Machine-learning estimates, not calculations

- WC-type ZrTe(10-10) on B20 PdGa(100): ML-r2SCAN+rVV10 work of separation (WoS) 0.9 J m⁻²
- cubic SrTiO3(100) on cubic IrP3(100): ML-r2SCAN+rVV10 work of separation (WoS) 1.1 J m⁻²
- Im-3m Nb(100) on P63/mcm Zr5Al3C(10-10): ML-r2SCAN+rVV10 work of separation (WoS) 3.5 J m⁻²
- trigonal IrGe4(10-10) on tetragonal PbTiO3(100): ML-r2SCAN+rVV10 (remark: this method failed a lab check: work of separation) work of separation (WoS) 0.9 J m⁻²
- bcc Li(110) on fluorite ThO2(111): ML-r2SCAN+rVV10 (remark: this method failed a lab check: work of separation) work of separation (WoS) 0.7 J m⁻²
- orthorhombic ScGe(010) on orthorhombic Ru5Si3(110): ML-r2SCAN+rVV10 work of separation (WoS) 3.9 J m⁻²
- fcc Pd(110) on cubic Ni3Ge(110): ML-r2SCAN+rVV10 work of separation (WoS) 4 J m⁻²
- bcc V(100) on bcc Nb(110): ML-r2SCAN+rVV10 work of separation (WoS) 4.1 J m⁻²